| formula | symmetry | method | result |
|---|---|---|---|
| Sn(SO4)2 | P-3m1 | ML-r²SCAN+rVV10 | zero-point energy 97 meV/atom |
| K3RuH6 | P-3m1 | ML-r²SCAN shifted to the HSE06 gap + SOC | absorption threshold for vertical transitions at α = 10 μm⁻¹ 5.26 eV |
| Na4AlFeRh2O8 | P4/n | ML-r²SCAN shifted to the HSE06 gap | V_d 13.1 |
| Pd7Ag | P4/mmm | ML-DFT (r2SCAN) | smallest principal plasma frequency 5.30 eV |